Predictions of a model fitted to DFT for known or invented materials.

ML-r²SCAN+rVV10 with HSE06 band edges predicts that Sn(100)/CuAlO<sub>2</sub>(01−12) (delafossite type) has a Schottky barrier height for electrons of 1.6 eV.

ML-r²SCAN+rVV10 with HSE06 band edges gives Na(110) on ZrO2(−111) (baddeleyite structure) a Schottky barrier height for electrons of 0.5 eV.

ML-r²SCAN+rVV10 with HSE06 band edges predicts that Os(0001)/KCl(110) (rock salt type) has a Schottky barrier height for electrons of 2.9 eV.

ML-r²SCAN+rVV10 with HSE06 band edges predicts that TiN(001)/La-ended La<sub>2</sub>SiO<sub>5</sub>(010) (X1 oxyorthosilicate type) has a Schottky barrier height for electrons of 1.4 eV.

ML-r²SCAN+rVV10 with HSE06 band edges gives Hf(0001)/BeAl<sub>2</sub>O<sub>4</sub>(101) (olivine type) a Schottky barrier height for electrons of 3.7 eV.

ML-r²SCAN+rVV10 with HSE06 band edges predicts that Cu(111)/Si<sub>3</sub>N<sub>4</sub>(0001) (β-silicon nitride structure) has a Schottky barrier height for electrons of 3.8 eV.

ML-r²SCAN+rVV10 with HSE06 band edges predicts that Ag(001)/Li<sub>2</sub>O(110) (antifluorite type) has a Schottky barrier height for electrons of 3.8 eV.

ML-r²SCAN+rVV10 with HSE06 band edges gives Cu(001)/SrHfO<sub>3</sub>(001) (orthorhombic perovskite type) a Schottky barrier height for electrons of 2.0 eV.

ML-r²SCAN+rVV10 with HSE06 band edges gives Pb(111)/PbO(001) (litharge type) a Schottky barrier height for electrons of 0.9 eV.

ML-r²SCAN+rVV10 with HSE06 band edges predicts that Ta(110)/Nb<sub>2</sub>O<sub>5</sub>(110) (B-type pentoxide type) has a Schottky barrier height for electrons of 0.2 eV.

ML-r²SCAN+rVV10 with HSE06 band edges predicts that V(110)/In<sub>2</sub>O<sub>3</sub>(0001) (corundum structure) has a Schottky barrier height for electrons of -0.7 eV.

ML-r²SCAN+rVV10 with HSE06 band edges predicts that TiAl(101)/SiC(110) (zinc blende structure) has a Schottky barrier height for electrons of 0.5 eV.

ML-r²SCAN+rVV10 with HSE06 band edges gives Ag(001) on CaMoO4(001) (scheelite structure) a Schottky barrier height for electrons of 0.5 eV.

ML-r²SCAN+rVV10 with HSE06 band edges predicts that CuPd(110)/LaScO<sub>3</sub>(001) (orthorhombic perovskite type) has a Schottky barrier height for electrons of 2.9 eV.

ML-r²SCAN+rVV10 with HSE06 band edges gives K(110)/CaMoO<sub>4</sub>(001) (scheelite type) a Schottky barrier height for electrons of 0.2 eV.

ML-r²SCAN+rVV10 with HSE06 band edges predicts that Nb(110)/MgWO<sub>4</sub>(010) (wolframite type) has a Schottky barrier height for electrons of 0.5 eV.

ML-r²SCAN+rVV10 with HSE06 band edges predicts that Os(0001)/BaF<sub>2</sub>(110) (fluorite type) has a Schottky barrier height for electrons of 3.9 eV.

ML-r²SCAN+rVV10 with HSE06 band edges predicts that Os(0001)/CaWO<sub>4</sub>(112) (scheelite type) has a Schottky barrier height for electrons of 1.6 eV.

ML-r²SCAN+rVV10 with HSE06 band edges predicts that Co(0001)/HfO<sub>2</sub>(001) (baddeleyite structure) has a Schottky barrier height for electrons of 1.8 eV.

ML-r²SCAN+rVV10 with HSE06 band edges predicts that Rh(001)/La<sub>2</sub>SiO<sub>5</sub>(−101) (X1 oxyorthosilicate type) has a Schottky barrier height for electrons of 3.2 eV.

ML-r²SCAN+rVV10 with HSE06 band edges gives Cu(111)/SiO<sub>2</sub>(001) (α-cristobalite structure) a Schottky barrier height for electrons of 3.4 eV.

ML-r²SCAN+rVV10 with HSE06 band edges gives Ta(110)/PbWO<sub>4</sub>(001) (scheelite type) a Schottky barrier height for electrons of 1.3 eV.

ML-r²SCAN+rVV10 with HSE06 band edges predicts that Fe(110)/Y<sub>2</sub>Si<sub>2</sub>O<sub>7</sub>(110) (thortveitite type) has a Schottky barrier height for electrons of 2.2 eV.

ML-r²SCAN+rVV10 with HSE06 band edges predicts that Cu(001)/ZrO<sub>2</sub>(100) (polar orthorhombic hafnia structure) has a Schottky barrier height for electrons of 1.3 eV.